Estimated by a model fitted to DFT

{"formula": "Ti₃Se₄(112̄0) on Ge₂Sb₂Te₅(0001)", "xc": "estimated r2SCAN+rVV10", "remark": "this method failed a lab check: work of separation", "W_sep [J m⁻²]": 0.19}
{"formula": "Ag₃Sn(001) on TaB(111)", "xc": "estimated r2SCAN+rVV10", "W_sep [J m⁻²]": 2.3}
{"formula": "MnSb(101̄1) on Cu(110)", "xc": "estimated r2SCAN+rVV10", "W_sep [J m⁻²]": 2.41}
{"formula": "YGa₂(101̄1) on PdGe(101)", "xc": "estimated r2SCAN+rVV10", "W_sep [J m⁻²]": 2.23}
{"formula": "P4/mmm TiAl(101) on Pnma SnS(100)", "xc": "estimated r2SCAN+rVV10", "remark": "this method failed a lab check: work of separation", "W_sep [J m⁻²]": 1.61}
{"formula": "Nb₂Se₃(101̄) on SrZn₂P₂(0001)", "xc": "estimated r2SCAN+rVV10", "remark": "this method failed a lab check: work of separation", "W_sep [J m⁻²]": 0.5}
{"formula": "AgGaSe₂(101) on cubic PbTiO₃(100)", "xc": "estimated r2SCAN+rVV10", "W_sep [J m⁻²]": 0.43}
{"formula": "K₃P(0001) on cubic ZrO₂(111)", "xc": "estimated r2SCAN+rVV10", "W_sep [J m⁻²]": 0.45}